Machine-learning estimates, not calculations

* sinoite (Si2N2O), single B atom replacing Si next to Te substituting for N: ML-HSE06 complex binding energy for total charge +3 2.4 eV
* hexagonal La2O3, +1 state of Br atom at an interstitial site: surrogate r2SCAN migration barrier 1.11 eV